Approximate values: calculated results with some random noise added.

Modelling the C_N-O_N associate in Si2N2O (No. 36) (remark: C_N–O_N(0) has rearranged away from the named sites) with approximate HSE, one finds that the E_bind (C_N[-] + O_N[+] ⇌ (C_N-O_N)[0], energy released on pairing) is about 0.94 eV.
The E_bind (EF at the VBM, energy released on pairing) obtained with approximate HSE for the Li_Zn-Sn_Zn associate in wurtzite ZnO (No. 186) (remark: a level of Li_Zn(0) may be missing; Li_Zn probably holds its hole too weakly here) is about 1.2 eV.
For the bulk-to-interface segregation energy ΔE_seg (AlN bulk reference) of arsenic substituted for nitrogen at the interface of AlN grown on GaN(0001) (0.71×10¹⁴/cm²), approximate r²SCAN yields -1.40 eV.
The table lists the approximate PBE0 trap level Et − Ev (+/-) for the V_Al-V_O associate in rhombohedral AlLaO3 (remark: the host may rearrange around v_Al–v_O(+1)) as about 1.36 eV.
As for the RuSe2(100)/NdOCl(001) interface (remark: 4f levels left out), the conduction band discontinuity ΔEc (positive if higher in RuSe2) with approximate r2SCAN+rVV10 with HSE06 band edges comes out at -2.04 eV.
The predicted E_bind (EF at the CBM, energy released on pairing) for the Ga_Mg-Na_Mg associate in periclase (MgO), using approximate HSE, is -0.15 eV.
The approximate HSE prediction for the highest saddle-point energy for solute jumps of migration of the Cl_O–V_O pair in rhombohedral TaLiO3 (No. 161, 3+ charge state) (remark: The guest and the vacancy have formal charges of one sign, so they may repel, and be kept together only by the definition) is about 0.47 eV.
Next is Sb migration by the interstitial mechanism in Si2N2O (Cmc21, orthorhombic, charge -1), where approximate HSE puts the energy barrier for migration along [0 0 1] at 0.4 eV.
Question: For Si/Si0.3125Ge0.6875 on Ge(001), what is the valence band discontinuity ΔEv (positive if higher in Si) in approximate HSE06 + spin-orbit coupling? Answer: about -0.19 eV.
Note on sulfur substituted for nitrogen at the interface of AlN grown on GaN(0001) (2.85×10¹⁴/cm²): energy change on moving the impurity from the interior of GaN to the interior of AlN with approximate HSE is 0.36 eV.
We report the approximate r²SCAN grain boundary segregation energy for the lowest-energy site for Au with Hf in solid solution (850 K) as -0.33 eV.
For the valence band discontinuity ΔEv (positive if higher in MoSeS) for a W0.75Mo0.25Se2/MoSeS van der Waals heterostructure (remark: this method failed a lab check: barrier for holes), the approximate r2SCAN+rVV10 with HSE06 band edges value is -0.68 eV.
The E_bind (neutral defects, energy released on pairing) for the C_Ga-Ca_Ga associate in wurtzite GaN, according to approximate HSE, is 4.08 eV.
What does approximate HSE give for the E_bind (neutral defects, energy released on pairing) of the Al_Si-N_C associate in 4H-SiC? 4.12 eV.
The approximate r²SCAN prediction for the ΔG_seg at grain boundaries of Hg solute in hcp Co at 500 K is -0.5 eV.
At the approximate r2SCAN+rVV10 with HSE06 band edges level, the conduction band discontinuity ΔEc (positive if higher in Sn2S3) for the Sn2S3(101)/SrTiO3(110) interface is -0.34 eV.
For the lowest energy found at a separation of 4.46 Å relative to the nearest-neighbor pair (charge state +1) of the F_O-Zr_Hf associate in HfO2 (No. 29), approximate r²SCAN yields about 0.1 eV.
